Estimated by a model fitted to DFT

c-In2O3, C–vacancy complex (C_In–V_In) | surrogate HSE06 hybrid DFT | binding energy of the complex (energy cost of separating the pair) for C_In (q = +1) + V_In (q = -1) → (C_In–V_In) (q = 0) 1.64 eV
bixbyite Sc2O3, Cl–Cu complex (Cl_O–Cu_Sc) | estimated HSE06 hybrid DFT | binding energy of the complex (energy cost of separating the pair) for Cl_O (q = +1) + Cu_Sc (q = -1) → (Cl_O–Cu_Sc) (q = 0) 1.61 eV